Predictions of a model fitted to DFT for known or invented materials (not first-principles results)

ML-DFT (r2SCAN) predicts that the a-SiO2/a-HfO2 heterostructure with a ternary oxide interlayer of 75 cation% Y and 25 cation% Tl (remark: a learned potential made the glass; this method failed a lab check; the HfO2 is largely crystalline) has a threshold voltage shift ΔVth of -0.619 V. ML-DFT (r2SCAN) gives the a-SiO2/a-HfO2 heterostructure with a ternary oxide interlayer of 50 cation% Mg and 50 cation% P (remark: a learned potential made the glass; this method failed a lab check; the HfO2 is largely crystalline) a threshold voltage shift ΔVth of -0.319 V. ML-DFT (r2SCAN) gives amorphous SiO2/HfO2 with an oxide layer of 75% Al and 25% Y (remark: a learned potential made the glass; this method failed a lab check; the HfO2 is largely crystalline) a threshold voltage shift ΔVth of -0.021 V. ML-DFT (r2SCAN) predicts that the a-SiO2/a-HfO2 heterostructure with a ternary oxide interlayer of 75 cation% Th and 25 cation% Hg (remark: a learned potential made the glass; this method failed a lab check; the HfO2 is largely crystalline) has a threshold voltage shift ΔVth of -0.597 V. ML-DFT (r2SCAN) predicts that the a-SiO2/a-HfO2 heterostructure with a ternary oxide interlayer of 75 cation% Li and 25 cation% Gd (remark: a learned potential made the glass; this method failed a lab check; the HfO2 is largely crystalline) has a threshold voltage shift ΔVth of -0.772 V. ML-DFT (r2SCAN) gives the a-SiO2/a-HfO2 heterostructure with a ternary oxide interlayer of 75 cation% Ca and 25 cation% Lu (remark: a learned potential made the glass; this method failed a lab check; the HfO2 is largely crystalline) a threshold voltage shift ΔVth of -0.737 V. ML-DFT (r2SCAN) gives amorphous SiO2/HfO2 with an oxide layer of 50% Sr and 50% Zr, at 10.9×10¹⁴ cations/cm² (remark: a learned potential made the glass; this method failed a lab check; the HfO2 is largely crystalline) a threshold voltage shift ΔVth of -0.695 V. ML-DFT (r2SCAN) predicts that amorphous SiO2/HfO2 with an oxide layer of 50% Ac and 50% Ti (remark: a learned potential made the glass; this method failed a lab check; the HfO2 is largely crystalline) has a threshold voltage shift ΔVth of -0.376 V. ML-DFT (r2SCAN) gives the a-SiO2/a-HfO2 heterostructure with a ternary oxide interlayer of 75 cation% B and 25 cation% Pr (remark: a learned potential made the glass; this method failed a lab check; the HfO2 is largely crystalline) a threshold voltage shift ΔVth of -0.330 V. ML-DFT (r2SCAN) predicts that amorphous SiO2/HfO2 with an oxide layer of 75% Eu and 25% Ba (remark: a learned potential made the glass; this method failed a lab check; the HfO2 is largely crystalline) has a threshold voltage shift ΔVth of -0.707 V. ML-DFT (r2SCAN) gives amorphous SiO2/HfO2 with an oxide layer of 75% Rb and 25% Ta (remark: a learned potential made the glass; this method failed a lab check; the HfO2 is largely crystalline) a threshold voltage shift ΔVth of -1.589 V. ML-DFT (r2SCAN) gives the a-SiO2/a-HfO2 heterostructure with a ternary oxide interlayer of 50 cation% Sn and 50 cation% Ta (remark: a learned potential made the glass; this method failed a lab check; the HfO2 is largely crystalline) a threshold voltage shift ΔVth of -0.168 V. ML-DFT (r2SCAN) gives the a-SiO2/a-HfO2 heterostructure with a ternary oxide interlayer of 75 cation% Al and 25 cation% Cs (remark: a learned potential made the glass; this method failed a lab check; the HfO2 is largely crystalline) a threshold voltage shift ΔVth of -0.529 V. ML-DFT (r2SCAN) gives the a-SiO2/a-HfO2 heterostructure with a ternary oxide interlayer of 75 cation% Ge and 25 cation% Zr (remark: a learned potential made the glass; this method failed a lab check; the HfO2 is largely crystalline) a threshold voltage shift ΔVth of -0.076 V. ML-DFT (r2SCAN) gives the a-SiO2/a-HfO2 heterostructure with a ternary oxide interlayer of 75 cation% La and 25 cation% W (remark: a learned potential made the glass; this method failed a lab check; the HfO2 is largely crystalline) a threshold voltage shift ΔVth of -0.503 V. ML-DFT (r2SCAN) gives the a-SiO2/a-HfO2 heterostructure with a ternary oxide interlayer of 75 cation% Ti and 25 cation% Li (remark: a learned potential made the glass; this method failed a lab check; the HfO2 is largely crystalline) a threshold voltage shift ΔVth of -0.415 V. ML-DFT (r2SCAN) predicts that amorphous SiO2/HfO2 with an oxide layer of 50% Ba and 50% Tc (remark: a learned potential made the glass; this method failed a lab check; the HfO2 is largely crystalline) has a threshold voltage shift ΔVth of -0.876 V. ML-DFT (r2SCAN) predicts that the a-SiO2/a-HfO2 heterostructure with a ternary oxide interlayer of 50 cation% Dy and 50 cation% V (remark: a learned potential made the glass; this method failed a lab check; the HfO2 is largely crystalline) has a threshold voltage shift ΔVth of -0.222 V. ML-DFT (r2SCAN) gives the a-SiO2/a-HfO2 heterostructure with a ternary oxide interlayer of 75 cation% P and 25 cation% Li (remark: a learned potential made the glass; this method failed a lab check; the HfO2 is largely crystalline) a threshold voltage shift ΔVth of -0.706 V. ML-DFT (r2SCAN) gives amorphous SiO2/HfO2 with an oxide layer of 75% In and 25% V (remark: a learned potential made the glass; this method failed a lab check; the HfO2 is largely crystalline) a threshold voltage shift ΔVth of -0.130 V. ML-DFT (r2SCAN) predicts that amorphous SiO2/HfO2 with an oxide layer of 50% Mo and 50% Y (remark: a learned potential made the glass; this method failed a lab check; the HfO2 is largely crystalline) has a threshold voltage shift ΔVth of -0.257 V. ML-DFT (r2SCAN) predicts that the amorphous SiO2/HfO2 interface with 3.6×10¹⁴ cations per cm² (50% Nd, 50% Ra) added as an oxide layer (remark: a learned potential made the glass; this method failed a lab check; the HfO2 is largely crystalline) has a threshold voltage shift ΔVth of -0.881 V. ML-DFT (r2SCAN) predicts that the a-SiO2/a-HfO2 heterostructure with a ternary oxide interlayer of 75 cation% Bi and 25 cation% Pb (remark: a learned potential made the glass; this method failed a lab check; the HfO2 is largely crystalline) has a threshold voltage shift ΔVth of -0.777 V. ML-DFT (r2SCAN) predicts that the a-SiO2/a-HfO2 interface with SmO_x interlayer (remark: a learned potential made the glass; this method failed a lab check; the HfO2 is largely crystalline) has a threshold voltage shift ΔVth of -0.492 V. ML-DFT (r2SCAN) predicts that the amorphous SiO2/HfO2 interface with 10.9×10¹⁴ cations per cm² (50% La, 50% Nb) added as an oxide layer (remark: a learned potential made the glass; this method failed a lab check; the HfO2 is largely crystalline) has a threshold voltage shift ΔVth of -0.374 V. ML-DFT (r2SCAN) gives amorphous SiO2/HfO2 with an oxide layer of 50% Ca and 50% V (remark: a learned potential made the glass; this method failed a lab check; the HfO2 is largely crystalline) a threshold voltage shift ΔVth of -0.462 V. ML-DFT (r2SCAN) predicts that the a-SiO2/a-HfO2 heterostructure with a ternary oxide interlayer of 75 cation% Rb and 25 cation% Y (remark: a learned potential made the glass; this method failed a lab check; the HfO2 is largely crystalline) has a threshold voltage shift ΔVth of -1.736 V. ML-DFT (r2SCAN) gives the a-SiO2/a-HfO2 interface with NdO_x interlayer (remark: a learned potential made the glass; this method failed a lab check; the HfO2 is largely crystalline) a threshold voltage shift ΔVth of -0.574 V. ML-DFT (r2SCAN) gives the a-SiO2/a-HfO2 heterostructure with a ternary oxide interlayer of 75 cation% Mo and 25 cation% Sc (remark: a learned potential made the glass; this method failed a lab check; the HfO2 is largely crystalline) a threshold voltage shift ΔVth of -0.197 V. ML-DFT (r2SCAN) gives amorphous SiO2/HfO2 with an oxide layer of 75% Be and 25% Tm (remark: a learned potential made the glass; this method failed a lab check; the HfO2 is largely crystalline) a threshold voltage shift ΔVth of -0.036 V. ML-DFT (r2SCAN) gives the a-SiO2/a-HfO2 heterostructure with a ternary oxide interlayer of 75 cation% Yb and 25 cation% Be (remark: a learned potential made the glass; this method failed a lab check; the HfO2 is largely crystalline) a threshold voltage shift ΔVth of -0.227 V. ML-DFT (r2SCAN) predicts that amorphous SiO2/HfO2 with an oxide layer of 50% Lu and 50% Y (remark: a learned potential made the glass; this method failed a lab check; the HfO2 is largely crystalline) has a threshold voltage shift ΔVth of -0.312 V.